Estimated by a model fitted to DFT

ML-HSE06 predicts that Hf substituting for Zn paired with Na substituting for Zn in wurtzite ZnO has a binding energy of the complex formed via Hf_Zn(+2) + Na_Zn(-1) → Hf_Zn–Na_Zn(+1) of 1.06 eV.
ML-predicted HSE06 gives a nearest-neighbor pair of a Fe interstitial and Te in place of one Ge atom in diamond-cubic Ge a reaction energy gain for Te_Ge(+2) + Fe_i(0) + e⁻ → Te_Ge–Fe_i(+1) of 0.17 eV.
ML-HSE06 predicts that a S atom occupying a C site beside S on the C site in 3C-SiC (F-43m) has a binding energy, neutral complex from neutral partners of -0.88 eV.
surrogate HSE06 predicts that a complex of a Sr_Si substitution and a F atom at an interstitial site in α-quartz SiO2 (P3221) has a binding energy for Sr_Si(0) + F_i(-1) → Sr_Si–F_i(-1) of 2.01 eV.
ML-estimated HSE06 predicts that the first-neighbour pair formed by a single H interstitial and Ta substituting for Ga in zinc-blende GaP has a binding energy (positive if they attract) (between neutral defects) of 1.5 eV.
ML-estimated HSE06 gives an empty Be lattice site and the S_O substitutional defect on neighbouring sites in wurtzite BeO an energy released by the reaction S_O(0) + v_Be(-1) → S_O–v_Be(-1) of 2.67 eV.
ML-HSE06 predicts that Mg on the C sublattice immediately neighbouring the In-on-C substitution in C (Fd-3m) has a binding energy in the neutral charge state of 6.53 eV.
ML-HSE06 gives Zr on Al's site next to interstitial F in α-Al2O3 a complex binding energy for total charge +2 of 0.04 eV.
estimated HSE06 gives the first-neighbour pair formed by a single P atom replacing Si and one Al atom in place of a host Si atom in SiGe, ordered as zinc blende (the real alloy is random) an equilibrium binding energy at mid-gap of 0.31 eV.
estimated HSE06 predicts that a nearest-neighbor pair of substitutional Ti on the W sublattice and Re substituting for W in 2H-WSe2 (P63/mmc) has a reaction energy gain for Re_W(+1) + Ti_W(-2) → Re_W–Ti_W(-1) of 0.81 eV.
ML-predicted HSE06 gives the Mn_i defect with a single Zr vacancy as its nearest neighbour in monoclinic ZrO2 a binding energy associated with v_Zr(0) + Mn_i(+2) → v_Zr–Mn_i(+2) of 3.95 eV.
estimated DFT-HSE06 predicts that interstitial Cl next to interstitial vanadium (V, which isn't a vacancy) in diamond cubic Si (Fd-3m) has a binding energy (positive if they attract) (Cl_i(0) + vanadium_i(0) → Cl_i–vanadium_i(0)) of 1.41 eV.
surrogate HSE06 gives Al at a site normally held by Zn and the Mg_Zn substitutional defect side by side in zinc-blende ZnTe a binding energy when E_F lies at mid-gap of 0.07 eV.
surrogate HSE06 gives a nearest-neighbor pair of Sr at a Hf site and a Cu_Hf substitution in Hf0.5Zr0.5O2 in hafnia's polar orthorhombic form, with Hf and Zr in alternate (001) planes a fixed-charge binding energy (q = -3) of 0.49 eV.
surrogate HSE06 gives interstitial Mn next to interstitial Ni in anatase TiO2 (I41/amd) a binding energy for Mn_i(0) + Ni_i(+1) → Mn_i–Ni_i(+1) of 0.3 eV.
ML-HSE06 predicts that Y at a site normally held by Zn with a single Ag atom replacing Zn as its nearest neighbour in crystalline InGaZnO4, with Ga and Zn ordered in rows has a binding energy (positive if they attract) (between neutral defects) of 2.47 eV.